Machine-learning estimates, not calculations

β-Ga2O3 (C2/m), Te on O's site next to interstitial Ga by surrogate HSE06 → binding energy (positive if they attract) (Te_O(0) + Ga_i(+1) → Te_O–Ga_i(+1)) 0.47 eV
m-ZrO2, Na_i-Ta_Zr complex by ML-predicted HSE06 (remark: shallow levels aren't counted) → transition level above valence band (+1/0) 4.93 eV
C (Fd-3m), O on C's site next to interstitial Co by ML-HSE06 (remark: shallow levels aren't counted) → transition level above valence band (0/-1) 3.16 eV
c-Si, O_i-Pd_Si complex by surrogate HSE06 → binding energy (positive if they attract) (between neutral defects) 0.57 eV
theta-Al2O3 (C2/m, No. 12), In_Al-Fe_Al complex by ML-predicted HSE06 (remark: shallow levels aren't counted) → transition level above valence band (+2/+1) 0.15 eV
tetragonal SrTiO3, zinc diffusing interstitially, q=0 by ML-predicted r²SCAN → migration barrier 1.08 eV
diamond-cubic Ge, Zn_Ge-Si_Ge complex by surrogate HSE06 → binding energy (positive if they attract) (Fermi level at the valence band's top) -0.05 eV
o-HfO2 (Pca2_1, No. 29), La_Hf-Be_Hf complex by estimated HSE06 (remark: shallow levels aren't counted) → transition level above valence band (+1/0) 0.75 eV
4H-SiC (P63mc), Ti on Si's site next to interstitial Cu by ML-predicted HSE06 (remark: shallow levels aren't counted) → transition level below conduction band (+1/0) 0.74 eV
wurtzite AlN, Mn_Al-B_Al complex by ML-estimated HSE06 (remark: shallow levels aren't counted) → transition level above valence band (0/-1) 2.35 eV
monoclinic ordered Hf0.5Zr0.5O2 (Pc, No. 7), V_Zr-Li_Zr complex, ordered alloy by estimated HSE06 (remark: shallow levels aren't counted) → transition level above valence band (-1/-2) 1.66 eV
zinc blende AlAs, tin diffusing interstitially, q=+2 by estimated r²SCAN → migration barrier 1.31 eV